Surrogate-model predictions

With ML-predicted r2SCAN+rVV10, we obtain for a tetragonal Y2BiO2 (101)/tetragonal TiGa3 (112) stack an ideal work of separation (W_sep) of 1.3 J m⁻². With ML-predicted r2SCAN+rVV10, we obtain for Sn(100) on TiB(101) (FeB structure) (remark: this method has passed no lab check, and failed one on pairs that react) a separation work of 2.3 J m⁻². Calculations on a fcc Pd (111)/trigonal SiO2 (10-11) stack with ML-predicted r2SCAN+rVV10 (remark: this method failed a lab check: work of separation) yield an ideal work of separation (W_sep) of 2 J m⁻². Calculations on P63/mmc Er(0001) on P4/mmm TaRu(101) with ML-predicted r2SCAN+rVV10 yield an ideal work of separation (W_sep) of 3.6 J m⁻². With ML-predicted r2SCAN+rVV10, we obtain for La(001) on Li3PO4(010) (lithiophosphate structure) (remark: this method failed a lab check: a work of adhesion's change between two substrates) a separation work of 0.6 J m⁻². Calculations on the YF3 (001)/Y (0001) interface with ML-predicted r2SCAN+rVV10 (remark: this method failed a lab check: a work of adhesion's change between two substrates) yield a separation work of 1.3 J m⁻². Calculations on Rh(001) on Ni2B(112) (CuAl2 structure) with ML-predicted r2SCAN+rVV10 (remark: this method has passed no lab check, and failed one on pairs that react) yield a separation work of 4.6 J m⁻². With ML-predicted r2SCAN+rVV10, we obtain for a hexagonal CuAlO2 (10-10)/rhombohedral RbLaS2 (0001) stack an ideal work of separation (W_sep) of 0.3 J m⁻².